ML-r²SCAN shifted to the HSE06 gap gives Li6PRuO8 in C2/c an E_onset (direct absorption, α = 1/μm) of 2.06 eV.
ML-r²SCAN+rVV10 shifted to the HSE06 gap predicts that C6H8AgN3O2 in P21 has an E_onset (direct absorption, α = 1/μm) of 4.82 eV.
ML-r²SCAN+U shifted to the HSE06 gap gives BaLa2NiO5 in Immm an E_onset (direct absorption, α = 1/μm) of 4.34 eV.
ML-r²SCAN shifted to the HSE06 gap predicts that RbSm3Se5 in C2/m has an E_onset (direct absorption, α = 1/μm) of 2.80 eV.
ML-r²SCAN+U shifted to the HSE06 gap gives NaLi3Sn2W2O12 in I4/mmm an E_onset (direct absorption, α = 1/μm) of 4.45 eV.
ML-r²SCAN+U+rVV10 shifted to the HSE06 gap gives Fr2MnCl2Br4 in I4/mmm an E_onset (direct absorption, α = 1/μm) of 1.51 eV.
ML-r²SCAN shifted to the HSE06 gap predicts that K3NaRe2O9 in P63/mmc has an E_onset (direct absorption, α = 1/μm) of 4.00 eV.
ML-r²SCAN+U shifted to the HSE06 gap gives SrFeAtO6 in P312 an E_onset (direct absorption, α = 1/μm) of 2.38 eV.
ML-r²SCAN shifted to the HSE06 gap predicts that BaBiSc2O6 in R3 has an E_onset (direct absorption, α = 1/μm) of 1.56 eV.
ML-r²SCAN shifted to the HSE06 gap predicts that ZnTa(BF4)F6 in P21/c has an E_onset (direct absorption, α = 1/μm) of 8.26 eV.
ML-r²SCAN+U shifted to the HSE06 gap predicts that Na4MnFe3(BO3)4 in P1 has an E_onset (direct absorption, α = 1/μm) of 4.04 eV.
ML-r²SCAN shifted to the HSE06 gap gives Ba2Sr3Mo7O26 in R3 an E_onset (direct absorption, α = 1/μm) of 5.37 eV.
ML-r²SCAN shifted to the HSE06 gap gives Cs2PbTe3O12 in R-3m an E_onset (direct absorption, α = 1/μm) of 3.01 eV.
ML-r²SCAN shifted to the HSE06 gap predicts that Zn2InSbO6 in R3 has an E_onset (direct absorption, α = 1/μm) of 3.64 eV.
ML-r²SCAN+rVV10 shifted to the HSE06 gap predicts that Cs2EuBr4 in I4/mmm has an E_onset (direct absorption, α = 1/μm) of 3.03 eV.
ML-r²SCAN+rVV10 shifted to the HSE06 gap predicts that Cs2AcBiS4 in P21/m has an E_onset (direct absorption, α = 1/μm) of 3.02 eV.
ML-r²SCAN+rVV10 shifted to the HSE06 gap predicts that K2Ag2ZrS4 in C222 has an E_onset (direct absorption, α = 1/μm) of 3.39 eV.
ML-r²SCAN shifted to the HSE06 gap predicts that Sc2WO6 in Immm has an E_onset (direct absorption, α = 1/μm) of 4.07 eV.
ML-r²SCAN shifted to the HSE06 gap predicts that Ni13Y6F43 in R3 has an E_onset (direct absorption, α = 1/μm) of 3.86 eV.
ML-r²SCAN shifted to the HSE06 gap predicts that SmAcNb2Se8 in C2 has an E_onset (direct absorption, α = 1/μm) of 1.73 eV.
ML-r²SCAN shifted to the HSE06 gap with spin–orbit coupling gives BiYO3 in Pna21 an E_onset (direct absorption, α = 1/μm) of 3.93 eV.
ML-r²SCAN+U shifted to the HSE06 gap predicts that SnTe2O5 in Cmcm has an E_onset (direct absorption, α = 1/μm) of 2.76 eV.
ML-r²SCAN shifted to the HSE06 gap gives CaUS4 in Pbcn an E_onset (direct absorption, α = 1/μm) of 1.99 eV.
ML-r²SCAN+rVV10 shifted to the HSE06 gap predicts that Li2ZrCl6 (lithium zirconium chloride) in P-31m has an E_onset (direct absorption, α = 1/μm) of 4.94 eV.